crystal; symmetry; case; functional; remark; result
sperrylite (platinum diarsenide); -; Sn_As center; ML-HSE06; further charges may be stable; E_CBM - E(0/-) 0.59 eV
hexagonal YbGa2Re6Ge13; P6/mmm; -; ML-r2SCAN; -; bulk resistivity × electron mean free path 44.2 ×10⁻¹⁶ Ω m²